Estimated by a model fitted to DFT

Task: estimate the ML-predicted r2SCAN+rVV10 result for Pm-3n V3Sb(110) on P42/mnm RuIn3(101) (remark: this method failed a lab check: work of separation).
Answer: ideal work of separation 3.95 J m-2

Task: estimate the ML-predicted r2SCAN+rVV10 result for α-Ti3SiC2 (0001) deposited on tetragonal BaMoO4 (101) (remark: this method failed a lab check: work of separation).
Answer: ideal work of separation 2.02 J m-2

Q: What does ML-predicted r2SCAN+rVV10 give for trigonal MgAl2C2 (10-11) deposited on chalcopyrite MgGeAs2 (110)?
A: The ideal work of separation is 1 J m-2.

Q: What does ML-predicted r2SCAN+rVV10 give for cubic MgAu (110) deposited on tetragonal CuInSe2 (110) (remark: this method failed a lab check: work of separation)?
A: The ideal work of separation is 1.05 J m-2.